- tetragonal Al₂NP (I-42d, tetragonal): ML-r2SCAN largest harvesting figure 0.4 GPa
- VRh2Pt (P4/mmm): ML-r2SCAN interband ε2 (1.25 eV) 58
- Pt₃Sn(111) deposited on MgF₂(100): ML-r²SCAN+rVV10 (remark: this method failed a lab check) contact angle 146 degrees
- tetragonal SrNiB₄ (I4/mmm, tetragonal): ML-r2SCAN Debye temperature 754 K